Approximate values from a learned model for known or invented materials (not calculations).

We ran ML-r2SCAN+rVV10 with HSE06 band edges on the cubic ScAl3(110)/monoclinic Nb2O5(100) interface (remark: this method failed a lab check) and found that its Φ_Bn is 0.3 eV.
When the fcc Ag(100)/chalcopyrite MgGeAs2(101) interface is calculated with ML-r2SCAN+rVV10 with HSE06 band edges (remark: this method failed a lab check), the Φ_Bn is 0.9 eV.
We ran ML-r2SCAN+rVV10 with HSE06 band edges on Pm-3m Ti3AlN(111) on P-3m1 MgI2(0001), fit 2 (remark: this method failed a lab check) and found that its Φ_Bn is 0.9 eV.
We ran ML-r2SCAN+rVV10 with HSE06 band edges on P-6m2 WC(10-10) on Fm-3m BaSe(100) (remark: this method failed a lab check) and found that its Φ_Bn is 1.3 eV.
When the cubic LuRh2(100)/cubic ZnS(100) interface is calculated with ML-r2SCAN+rVV10 with HSE06 band edges (remark: this method failed a lab check), the Φ_Bn is 1.5 eV.
We ran ML-r2SCAN+rVV10 with HSE06 band edges on P-6m2 NbN(10-10) on Fm-3m BaS(100) (remark: this method failed a lab check) and found that its Φ_Bn is 2.3 eV.
When the cubic ScS(100)/cubic SrTe(100) interface is calculated with ML-r2SCAN+rVV10 with HSE06 band edges (remark: this method failed a lab check), the Φ_Bn is 0.3 eV.
When the cubic TiRu(110)/rhombohedral GeTe(11-20) interface is calculated with ML-r2SCAN+rVV10 with HSE06 band edges (remark: this method failed a lab check), the Φ_Bn is 0.5 eV.
When the fcc Pd(111)/rhombohedral GaF3(01-12) interface is calculated with ML-r2SCAN+rVV10 with HSE06 band edges (remark: this method failed a lab check), the Φ_Bn is 0.9 eV.
We ran ML-r2SCAN+rVV10 with HSE06 band edges on the cubic TiN(100)/cubic SrTiO3(100) interface, fit 2 (remark: this method failed a lab check) and found that its Φ_Bn is 0.1 eV.
We ran ML-r2SCAN+rVV10 with HSE06 band edges on the orthorhombic Nb5B6(010)/cubic Cu3NbS4(110) interface (remark: this method failed a lab check) and found that its Φ_Bn is 0.9 eV.
When the hexagonal Ru(0001)/rhombohedral InBO3(10-11) interface is calculated with ML-r2SCAN+rVV10 with HSE06 band edges (remark: this method failed a lab check), the Φ_Bn is 1.4 eV.
We ran ML-r2SCAN+rVV10 with HSE06 band edges on Im-3m Fe(111) on Fm-3m ZrO2(111) (remark: this method failed a lab check) and found that its Φ_Bn is 1.1 eV.
We ran ML-r2SCAN+rVV10 with HSE06 band edges on Pm-3m FeCo(110) on Pnma CaH2(011) (remark: this method failed a lab check) and found that its Φ_Bn is 1.1 eV.
We ran ML-r2SCAN+rVV10 with HSE06 band edges on the tetragonal TaO2(110)/trigonal SrMg2Bi2(0001) interface (remark: this method failed a lab check) and found that its Φ_Bn is 0.8 eV.
When the hexagonal Mo2GaC(0001)/6H SiC(0001)B interface is calculated with ML-r2SCAN+rVV10 with HSE06 band edges (remark: this method failed a lab check), the Φ_Bn is 0.7 eV.
We ran ML-r2SCAN+rVV10 with HSE06 band edges on the cubic RhSi(100)/cubic CaO(100) interface (remark: this method failed a lab check) and found that its Φ_Bn is 2.2 eV.
When the cubic HfB12(110)/X1-La2SiO5(100) interface is calculated with ML-r2SCAN+rVV10 with HSE06 band edges (remark: this method failed a lab check), the Φ_Bn is 2.1 eV.
When P6222 NbGe2(10-10) on C2/c SrSiO3(10-1) is calculated with ML-r2SCAN+rVV10 with HSE06 band edges (remark: this method failed a lab check), the Φ_Bn is 1.6 eV.
When the cubic Pd3Sn(100)/cubic MgS(100) interface is calculated with ML-r2SCAN+rVV10 with HSE06 band edges (remark: this method failed a lab check), the Φ_Bn is 1.5 eV.
When C2/c Pd5B2(100) on Ia-3 Mg3P2(110) is calculated with ML-r2SCAN+rVV10 with HSE06 band edges (remark: this method failed a lab check), the Φ_Bn is 0.7 eV.
We ran ML-r2SCAN+rVV10 with HSE06 band edges on the bcc Ta(110)/hexagonal MnTe(0001) interface (remark: this method failed a lab check) and found that its Φ_Bn is 0.9 eV.
When P6/mmm NbAu2(10-11) on Pmn21 Ag3AsS4(010), fit 2 is calculated with ML-r2SCAN+rVV10 with HSE06 band edges (remark: this method failed a lab check), the Φ_Bn is 0.8 eV.
When the cubic DyH2(111)/cubic AgSbF6(110) interface is calculated with ML-r2SCAN+rVV10 with HSE06 band edges (remark: this method failed a lab check; 4f levels left out), the Φ_Bn is 0.1 eV.
When the cubic RuAl(100)/orthorhombic Ag2SiO3(010) interface is calculated with ML-r2SCAN+rVV10 with HSE06 band edges (remark: this method failed a lab check), the Φ_Bn is 0.5 eV.
When the cubic AcH2(111)/trigonal Se(10-10) interface is calculated with ML-r2SCAN+rVV10 with HSE06 band edges (remark: this method failed a lab check), the Φ_Bn is 1.0 eV.
When Pa-3 CoS2(100) on P63/mmc InGaO3(0001) is calculated with ML-r2SCAN+rVV10 with HSE06 band edges (remark: this method failed a lab check), the Φ_Bn is 0.2 eV.
We ran ML-r2SCAN+rVV10 with HSE06 band edges on the tetragonal TiAl(001)/zinc-blende ZnTe(100) interface (remark: this method failed a lab check) and found that its Φ_Bn is 1.3 eV.
When Pm-3m RuAl(110) on Pbcn AlTaO4(010) is calculated with ML-r2SCAN+rVV10 with HSE06 band edges (remark: this method failed a lab check), the Φ_Bn is 1.2 eV.
We ran ML-r2SCAN+rVV10 with HSE06 band edges on Cmcm YGe(001) on Pmn21 AgCd2GaS4(010), fit 3 (remark: this method failed a lab check) and found that its Φ_Bn is 0.3 eV.
We ran ML-r2SCAN+rVV10 with HSE06 band edges on the fcc Pd(111)/tetragonal CdZnTe2(100) [zincblende (110)] interface (remark: this method failed a lab check) and found that its Φ_Bn is 0.6 eV.
We ran ML-r2SCAN+rVV10 with HSE06 band edges on the tetragonal Ti5Si4(100)/rhombohedral MgCO3(10-14) interface (remark: this method failed a lab check) and found that its Φ_Bn is 2.0 eV.